ML estimates for known or invented materials.

| crystal | space group | system | functional | heat of solution from its element [eV] |
|---|---|---|---|---|
| A15 tungsten | - | dilute Si impurity | ML-r²SCAN | 0.19 |
| Cu | Fm-3m | dilute Hf solute | ML-r²SCAN | 0.60 |
| Sb | R-3m | dilute Co solute | ML-r²SCAN+rVV10 | 1.56 |
| face-centered cubic palladium | - | dilute Ga impurity | ML-r²SCAN | -2.02 |
| Ir | Fm-3m | dilute Ge solute | ML-r²SCAN | 0.46 |
| In | Fm-3m | dilute Cu solute | ML-r²SCAN | 0.72 |
| scandium (Sc) | P63/mmc | dilute Co impurity | ML-r²SCAN | 0.56 |
| aluminum (Al) | P63/mmc | dilute Cu impurity | ML-r²SCAN | -0.01 |
| phosphorus (P) | Fm-3m | dilute Ti impurity | ML-r²SCAN | -1.74 |
| rhenium (Re) | P63/mmc | dilute Co impurity | ML-r²SCAN | 0.26 |
| alpha-chromium | - | dilute La impurity | ML-r²SCAN | 4.81 |
| bismuth-II | - | dilute Si impurity | ML-r²SCAN+rVV10 | 1.05 |
| ruthenium (Ru) | P63/mmc | dilute Ta impurity | ML-r²SCAN | -0.71 |
| gold (Au) | P63/mmc | dilute Bi impurity | ML-r²SCAN | 0.73 |
| lanthanum (La) | Fm-3m | dilute Ir impurity | ML-r²SCAN | -0.91 |
| Hf | P63/mmc | dilute Ti solute | ML-r²SCAN | 0.21 |